{"compound": "Rb2Zr3ScTi4N11", "space_group": "C2/m", "method": "ML-r²SCAN + SOC", "SOC-corrected r2SCAN band gap [eV]": 0.96}
{"compound": "HfN2", "space_group": "P42/m", "method": "ML-r²SCAN + SOC", "SOC-corrected r2SCAN band gap [eV]": 1.11}
{"compound": "FrPdIO6", "space_group": "P312", "method": "ML-r²SCAN + SOC", "SOC-corrected r2SCAN band gap [eV]": 1.88}
{"compound": "CsSnVS4", "space_group": "P21/m", "method": "ML-r²SCAN + SOC", "SOC-corrected r2SCAN band gap [eV]": 1.18}
{"compound": "RbKNaH3", "space_group": "P21/m", "method": "ML-r²SCAN + SOC", "SOC-corrected r2SCAN band gap [eV]": 3.58}
{"compound": "Cs2Ca3Si2S8", "space_group": "P-1", "method": "ML-r²SCAN + SOC", "SOC-corrected r2SCAN band gap [eV]": 3.56}
{"compound": "Sb(SO4)Br3", "space_group": "P212121", "method": "ML-r²SCAN + SOC", "SOC-corrected r2SCAN band gap [eV]": 2.43}
{"compound": "SiSnTeN2", "space_group": "P-1", "method": "ML-r²SCAN + SOC", "SOC-corrected r2SCAN band gap [eV]": 0.70}
{"compound": "RbAtBr4", "space_group": "I4/mcm", "method": "ML-r²SCAN + SOC", "SOC-corrected r2SCAN band gap [eV]": 2.00}
{"compound": "MnSiO3", "space_group": "R-3", "method": "ML-r²SCAN + SOC", "SOC-corrected r2SCAN band gap [eV]": 3.53}
{"compound": "CuTaF8", "space_group": "P2/c", "method": "ML-r²SCAN + SOC", "SOC-corrected r2SCAN band gap [eV]": 1.82}
{"compound": "ScNbF7", "space_group": "C2/m", "method": "ML-r²SCAN + SOC", "SOC-corrected r2SCAN band gap [eV]": 0.93}